Surrogate-model predictions

| Formula | Space group | System | Theory | Result |
|---|---|---|---|---|
| alpha-aluminum oxide | - | copper at an interstitial site neighboring a missing aluminum atom (Cu<sub>i</sub>–V<sub>Al</sub>) | ML-predicted HSE06 | E<sub>bind</sub> for (V<sub>Al</sub>–Cu<sub>i</sub>)<sup>+1</sup> formed from V<sub>Al</sub><sup>-1</sup> + Cu<sub>i</sub><sup>+2</sup> (positive if bound) 3.64 eV |
| hafnia | #29 | nitrogen at an interstitial site neighboring copper at an interstitial site (N<sub>i</sub>–Cu<sub>i</sub>) | ML-predicted HSE06 | E<sub>bind</sub> for neutral defects (positive if bound) 3.19 eV |
| 4H-silicon carbide | - | carbon-site cobalt neighboring carbon-site arsenic (CoC–AsC) | estimated HSE06 | E<sub>bind</sub> for (As<sub>C</sub>–Co<sub>C</sub>)<sup>+2</sup> formed from As<sub>C</sub><sup>+1</sup> + Co<sub>C</sub><sup>+1</sup> (positive if bound) -0.18 eV |
| 2H-aluminum nitride | - | nitrogen-site silicon neighboring aluminum-site scandium (SiN–ScAl) | ML-HSE06 | E<sub>bind</sub> for (Sc<sub>Al</sub>–Si<sub>N</sub>)<sup>+1</sup> formed from Sc<sub>Al</sub><sup>0</sup> + Si<sub>N</sub><sup>+1</sup> (positive if bound) 0.22 eV |
| wurtzite gallium(III) nitride | #186 | gallium interstitial neighboring carbon at an interstitial site (Ga<sub>i</sub>–C<sub>i</sub>) | surrogate HSE06 | E<sub>bind</sub> for neutral defects (positive if bound) 2.78 eV |